Estimated by a model fitted to DFT

{"formula": "ScTe(10-10) on top of Ta(110)", "xc": "ML-predicted r²SCAN+rVV10", "work of separation [J/m²]": 1.49}
{"formula": "Nb(110) on top of P(010)", "xc": "ML-predicted r²SCAN+rVV10", "remark": "this method failed a lab check: work of separation", "work of separation [J/m²]": 3.15}